Source of all values: a machine-learned model estimating the named method's output, not calculations or measurements. Some random noise has been added.

With estimated HSE06, the neutral-interstitial binding energy for a single Sb3V defect in Ge (Fd-3m) after capturing an extra W atom between lattice sites is 1.9 eV.
The short answer is that the estimated HSE06 binding energy (cost of moving the two defects far apart, all species neutral) for the 1NN complex of one Sc atom in place of a host Si atom with interstitial O in SiGe (F-43m) is about 1.0 eV.
Estimated r2SCAN | Sn on a host lattice site sitting between the Co (hcp) film and the Si(001) surface (remark: an idealized interface) | segregation energy (final minus initial energy as the dopant leaves the semiconductor interior for the best interface site) | -1.3 eV
With the estimated HSE06 functional, the defect-pair binding energy for the Na_i defect and O on the P sublattice in adjacent positions in the zinc-blende InP lattice (remark: all defects neutral) works out to 0.4 eV.
Here the pair binding energy (energy of the isolated neutral defects minus that of the neutral pair) for the 1NN complex of substitutional Na with interstitial Ta in Ge (Fd-3m) is given by estimated HSE06 as 2.36 eV.
Checked the estimated r2SCAN+rVV10 relaxed work of adhesion for a layer of Ga(010) on a substrate of WSi-ended W5Si3(110) (W5Si3 structure) with P at an areal density of 4.0 nm^-2 sandwiched between them (remark: this method has passed no lab check, and failed one on pairs that react) and got about 1.9 J/m².
Estimated HSE06 predicts the binding energy (energy released when two neutral defects form a neutral pair) for substitutional N on the Si site immediately neighbouring interstitial Nb in Si (Fd-3m) to be about 1.9 eV.
Evaluating the neutral complex binding energy for the Al_i defect paired with substitutional Au on the Si site at nearest-neighbour distance in SiGe (F-43m) with estimated HSE06 gives 2.7 eV.
The estimated HSE06 prediction for the pair binding energy (neutral charge states, negative if unbound) of one Sb atom in place of a host O atom as a nearest neighbour of substitutional Zn on the Si site in α-quartz SiO2 is 5.6 eV.
With exchange and correlation described by estimated HSE06, the defect-defect binding energy for the first-neighbour pair formed by an extra Mo atom between lattice sites and a single Ti atom replacing Zr in monoclinic ZrO2 (remark: all defects neutral) is 1.5 eV.
The short answer is that the estimated r2SCAN interfacial segregation energy (energy at the preferred interface site, taking the semiconductor interior as zero) for interstitial Na sitting between the Zr2Si film and the Si(111) surface (remark: an idealized interface) is about -0.58 eV.
